{"formula": "Sc3As2P4Pd6Au3", "sg": "C2/m", "xc": "ML-DFT (r2SCAN)", "ε″ (interband, 2 eV)": 18.6}